Note: every value here is a machine-learned estimate of the named method's result; none was calculated or measured. Some random noise has been added.

When the CuAu (101)/Nb2C (01-11) boundary decorated with 7.5e14 atoms/cm² of Ti (remark: this method has passed no lab check, and failed one on pairs that react) is treated with surrogate r²SCAN+rVV10, the work of separation (relaxed, with the impurity staying on whichever surface gives the lower energy) is 3.7 J/m2.
Going by surrogate DFT-r2SCAN, the impurity-modified work of separation for the interface between Ag (111) and Ta-terminated ε-TaN-structured TaN (0001) containing Mn at an areal density of 3.2 nm^-2 (remark: not checked against measurements) should be 3.1 J/m2.
Note that the surrogate r²SCAN+rVV10 work of separation for Pd (001) bonded to W2C (111) with O at a coverage of 2/3 ML in between (remark: this method has passed no lab check, and failed one on pairs that react) is 1.46 J/m2.
The value we adopt for the surrogate r²SCAN+rVV10 relaxed work of separation (impurity left on the energetically preferred surface) of the interface between Os (0001) and rutile-structured TiO2 (100) containing 10.3 atoms of H per square nanometre (remark: this method failed a lab check: a work of adhesion's change between two substrates) is 0.8 J/m2.
Next is W (110)/MoSi2 (101) with 13.0 Cr atoms per square nanometre between film and substrate (remark: not checked against measurements), where surrogate DFT-r2SCAN puts the interfacial work of separation at 4.5 J/m2.
Question: For ThO2 (110) covered first with 1.4e15 O atoms per square centimetre and then with Cr (110) (remark: not checked against measurements), what is the work of separation (relaxed separated slabs minus the joined interface, per unit area, with the impurity on its preferred side) in surrogate DFT-r2SCAN? Answer: 0.6 J/m2.
